Estimates from a network trained on simulations for possibly hypothetical materials

When amorphous As54Se46 oxide is calculated with ML-r²SCAN+rVV10 (remark: a learned potential made the glass), the density is 4.17 g/cc.

When the (102) facet of LiAgGa2Te4 (lithium silver gallium telluride) (space group #82) is calculated with ML-r²SCAN+rVV10, the E_surf is 0.43 J m⁻².

When amorphous Fe69Hf12B19 is calculated with ML-r²SCAN (remark: a learned potential made the glass), the density is 8.83 g/cc.

When the (100) surface of Os2Ga2Zn (space group P4/mbm) is calculated with ML-r²SCAN, the DFT-r2SCAN adsorption energy of atomic carbon is 2.36 eV.

When Pd2NiSi (palladium nickel silicide) (space group #63) is calculated with ML-r²SCAN, the plasma frequency ω_p is 4.63 eV.

We ran ML-r²SCAN+rVV10 on GeSe monolayer in contact with Cu(100) and found that its work of adhesion W_adh for rigid separation is 1.34 J m⁻².

When a CdRu gate electrode on a-SiO2 is calculated with ML-r²SCAN (remark: a learned potential made the glass), the work of adhesion W_ad for rigid separation is 0.20 J m⁻².

We ran an ML model of the study of a defect (r²SCAN+rVV10, against HSE06's band edges) on interstitial gold in Br2GeSb2 (space group #164) (remark: further charges may be stable) and found that its formation energy of the defect with the Fermi level at mid-gap, under growth conditions that favour it is 0.98 eV.

When β-Al1.5Ga0.5O3/β-AlIn0.25Ga0.75O3 on β-Al1.5In0.5O3(010) is calculated with an ML model of a dielectric-dependent hybrid + spin-orbit coupling (remark: this method failed a lab check), the conduction band lineup (β-AlIn0.25Ga0.75O3 measured from β-Al1.5Ga0.5O3) is -0.88 eV.

When ScPd3 on GaN(10-10) is calculated with ML-r²SCAN with HSE06 band edges (remark: this method failed a lab check), the n-type SBH is 0.88 eV.

We ran ML-r²SCAN+rVV10 with HSE06 band edges on the tetragonal Cu2HgSiTe4(001)/tetragonal AlGaAs2(100) [zincblende (110)] heterojunction and found that its valence band lineup (Cu2HgSiTe4 measured from AlGaAs2) is 0.59 eV.

We ran ML-r²SCAN on the Ti-V-Ir compound TiV2Ir9 (space group #123) and found that its plasma frequency ω_p is 5.07 eV.

When KTa0.75Nb0.25O3/Ba0.5Ca0.5HfO3 on KTa0.5Sb0.5O3(001) is calculated with an ML model of a dielectric-dependent hybrid + spin-orbit coupling (remark: this method failed a lab check), the valence band lineup (KTa0.75Nb0.25O3 measured from Ba0.5Ca0.5HfO3) is 0.22 eV.

When amorphous Ba48Si39Ca13 oxide is calculated with ML-r²SCAN+rVV10 (remark: a learned potential made the glass), the Young's modulus E is 52.8 GPa.

We ran ML-HSE06 on Cs2RbCoBr5 (space group R32) and found that its optical dielectric constant is 2.75.

We ran ML-r²SCAN+rVV10 on α-In2Se3 monolayer (octahedral In down) in contact with IrO2(110) and found that its work of adhesion W_adh for rigid separation is 0.96 J m⁻².

When Ge2O7S (space group #24) is calculated with ML-r²SCAN+rVV10, the formation enthalpy is -1.49 eV per atom.

We ran ML-HSE06 on RbK7Ta8O24 (rubidium potassium tantalum oxide) (space group #57) and found that its optical dielectric constant is 3.93.

We ran ML-r²SCAN on amorphous 41.8Al2O3·22.1Ta2O5·36.1SiO2 (remark: a learned potential made the glass) and found that its estimated E_g (with band tails) is 3.83 eV.

When Cs4SrCa2Sn2Br9Cl5 (space group C2) is calculated with ML-r²SCAN+rVV10, the hole effective mass is 1.28 m_e.

We ran ML-r²SCAN on the Cu-In compound Cu2In (space group #227) and found that its bulk resistivity at room temperature is 7.2 μΩ-cm.

When Na3MnSiGe2As3 (space group I4/mmm) is calculated with ML-r²SCAN, the estimated bandgap is 0.16 eV.

We ran ML-r²SCAN+rVV10 on the GaSe3Si(10-2) surface (space group #14) and found that its ionization potential is 5.90 eV.

We ran ML-r²SCAN+rVV10 on the (0001) surface of HfSc5Ge2W2N7 (space group P-31c) and found that its E_surf is 1.44 J m⁻².

When the KTaO3/Ba0.5Pb0.5TiO3 heterojunction, coherently strained to (001)-oriented La0.5Y0.5Sc0.5Lu0.5O3 is calculated with an ML model of a dielectric-dependent hybrid + spin-orbit coupling (remark: this method failed a lab check), the valence band lineup (KTaO3 measured from Ba0.5Pb0.5TiO3) is -0.75 eV.

When Cs2SnI4Cl2 (space group C2/m) is calculated with ML-r²SCAN, the hole effective mass is 1.03 m_e.

When the In0.3125Al0.6875As0.1875P0.8125/AlAs heterojunction, coherently strained to (110)-oriented GaAs is calculated with ML-HSE06 + spin-orbit coupling (remark: this method failed a lab check), the valence band lineup (In0.3125Al0.6875As0.1875P0.8125 measured from AlAs) is -0.17 eV.

We ran ML-r²SCAN on B3BaKO6 (space group #182) and found that its bulk elastic modulus is 49.0 GPa.

When Sr3La2Si2GeSO11 (space group P4bm) is calculated with ML-r²SCAN, the hole effective mass is 2.44 m_e.

We ran ML-r²SCAN on a dilute Ge solute in fcc Cu and found that its enthalpy of solution from the pure element is 0.05 eV.

We ran ML-r²SCAN on Ba2GeO4 (space group Pnma) and found that its ε_∞ (r2SCAN) is 3.45.

When amorphous As62Al34Ti4 oxynitride with 40% N is calculated with ML-r²SCAN (remark: a learned potential made the glass), the estimated E_g (with band tails) is 2.29 eV.